1. Zn(NH3)2(NH2)Br (space group P21/c): ML-r2SCAN+rVV10 electron band mass 0.43 m₀
2. a-Ti11.7Te10.3Si6.5La5.8O65.7: ML-r2SCAN+rVV10 (remark: a learned potential made the glass) ρ 4.61 g/cc
3. FePd14Au (space group Amm2): ML-r2SCAN ω_p 4.81 eV
4. In0.6875Al0.25Ga0.0625As0.5625P0.4375/MgS0.5625Te0.4375 on InP(001): ML-HSE06 + SOC (remark: this method failed a lab check) valence-band edge of In0.6875Al0.25Ga0.0625As0.5625P0.4375 above that of MgS0.5625Te0.4375 0.58 eV
5. KO3 (potassium ozonide) (space group Imm2), (110) face, from the bulk band edges: ML-r2SCAN ionization potential 5.14 eV
6. Sr16GeSi7O32 (space group P1): ML-r2SCAN and HSE06 high-frequency dielectric constant 2.93
7. P4/mmm SrNb4O6(001) on Pm-3m KZnF3(100): ML-r2SCAN+rVV10 with HSE06 band edges (remark: this method failed a lab check) Φ_Bn 1.06 eV
8. Tl(0001) on PbWO4(001) (scheelite structure): ML-r2SCAN+rVV10 with HSE06 band edges Φ_Bn 0.82 eV